Q: What does ML-HSE06 hybrid DFT give for Tl2O4N2H4SCl2 (space group Iba2)?
A: The predicted lowest direct bandgap is 4.34 eV.

Q: What does ML-r2SCAN+D4 give for As2S3 (space group Pnma)?
A: The predicted lowest direct bandgap is 1.46 eV.

Q: What does ML-HSE06 hybrid DFT give for KTlGa2Te2 (space group Aea2)?
A: The predicted lowest direct bandgap is 1.12 eV.

Q: What does ML-r2SCAN+rVV10 give for SrNaPoF (space group P4/nmm)?
A: The predicted lowest direct bandgap is 2.15 eV.

Q: What does ML-r2SCAN+U give for KFe$_{5}$Si$_{2}$O$_{12}$ (space group No. 119)?
A: The predicted lowest direct bandgap is 2.34 eV.

Q: What does ML-HSE06 hybrid DFT give for Ba$_{4}$BC$_{2}$Sb (space group No. 166)?
A: The predicted lowest direct bandgap is 1.02 eV.

Q: What does ML-HSE06 hybrid DFT give for germanium monoxide (GeO) (space group No. 57)?
A: The predicted lowest direct bandgap is 3.30 eV.

Task: estimate the ML-r2SCAN meta-GGA result for Zn$_{4}$GaAlSb$_{2}$Se$_{4}$ (space group No. 21).
Answer: predicted lowest direct bandgap 1.03 eV

Q: What does ML-r2SCAN+U+rVV10 give for Mg$_{3}$Co$_{2}$Cl$_{10}$ (space group No. 166)?
A: The predicted lowest direct bandgap is 3.38 eV.

Task: estimate the ML-r2SCAN meta-GGA result for LiMgGaTe$_{3}$ (space group No. 9).
Answer: predicted lowest direct bandgap 2.03 eV

Q: What does ML-r2SCAN+rVV10 give for SnGe$_{3}$Se$_{4}$ (space group No. 31)?
A: The predicted lowest direct bandgap is 1.11 eV.

Q: What does ML-HSE06 hybrid DFT give for YCeLi$_{2}$Cl$_{8}$ (space group No. 2)?
A: The predicted lowest direct bandgap is 4.24 eV.

Task: estimate the ML-HSE06+D3 result for Ag2SiS3 (space group Cmc21).
Answer: predicted lowest direct bandgap 2.78 eV

Task: estimate the ML-r2SCAN meta-GGA result for Cs$_{4}$BeAl$_{3}$Ti$_{3}$O$_{12}$(AsO$_{4}$) (space group No. 1).
Answer: predicted lowest direct bandgap 4.56 eV

Q: What does ML-r2SCAN meta-GGA give for Cs$_{3}$KSb$_{2}$O$_{2}$F$_{10}$ (space group No. 63)?
A: The predicted lowest direct bandgap is 4.34 eV.

Q: What does ML-r2SCAN+rVV10 give for Ca7TeBr12 (space group R-3)?
A: The predicted lowest direct bandgap is 4.33 eV.

Task: estimate the ML-r2SCAN+rVV10 result for Rb3YSc2Se6 (space group C2/m).
Answer: predicted lowest direct bandgap 2.50 eV

Task: estimate the ML-HSE06 hybrid DFT result for UVCl$_{6}$ (space group No. 12).
Answer: predicted lowest direct bandgap 2.15 eV

Q: What does ML-r2SCAN+U give for the uranium iron oxide UFe₂O₆ (space group P1̄)?
A: The predicted lowest direct bandgap is 1.67 eV.

Q: What does ML-HSE06 hybrid DFT give for MgSb$_{2}$Se$_{2}$S$_{2}$ (space group No. 12)?
A: The predicted lowest direct bandgap is 1.65 eV.

Task: estimate the ML-r2SCAN meta-GGA result for Rb$_{3}$Na$_{3}$Hg$_{2}$F$_{12}$ (space group No. 14).
Answer: predicted lowest direct bandgap 0.37 eV

Q: What does ML-HSE06 hybrid DFT give for Be$_{4}$Ga$_{3}$B$_{3}$O$_{13}$ (space group No. 218)?
A: The predicted lowest direct bandgap is 6.47 eV.

Q: What does ML-HSE06 hybrid DFT give for AgCd2GaSe4 (space group I-42m)?
A: The predicted lowest direct bandgap is 1.48 eV.

Task: estimate the ML-r2SCAN meta-GGA result for BiCoF$_{6}$ (space group No. 163).
Answer: predicted lowest direct bandgap 1.37 eV